# Estimates from a network trained on simulations (not simulated directly)

We ran ML-HSE06 on melt-quenched amorphous silicon yttrium magnesium oxide (Si0.5Y0.4Mg0.1O1.7) (remark: a learned potential made the glass) and found that its estimated E_gap (incl. tail states) is 5.67 eV.
We ran ML-r2SCAN on amorphous Si63Al30Sr7 oxide (remark: a learned potential made the glass) and found that its estimated E_gap (incl. tail states) is 4.60 eV.
When melt-quenched amorphous As-Ge-Se (35 at.% Ge and 7 at.% Se, balance As) is calculated with ML-HSE06 (remark: a learned potential made the glass), the estimated energy gap excluding band tails is 1.56 eV.
When amorphous Ga67Al23Y10 oxide is calculated with ML-r2SCAN (remark: a learned potential made the glass), the estimated E_gap (incl. tail states) is 3.45 eV.